compound	method	remark	work of adhesion (at most twice the metal's surface energy) [J/m²]
Cu(001) on CaZrO3(001) (orthorhombic perovskite structure)	ML-r2SCAN+rVV10	this method failed a lab check	1.21
VSi-terminated A15-type trivanadium silicide (001) with a ruthenium aluminide (110) overlayer	ML-r2SCAN+rVV10	this method failed a lab check	4.57
rock salt-type hafnium carbide (110) with a beryllium (0001) overlayer	ML-r2SCAN+rVV10	this method failed a lab check	3.97
thortveitite-type yttrium disilicate (110) with an aluminum (111) overlayer	ML-r2SCAN+rVV10	this method failed a lab check	0.80